{"formula": "VAsTe", "sg": "Pnma", "xc": "ML-r²SCAN", "elastic tensor component C33 [GPa]": 136}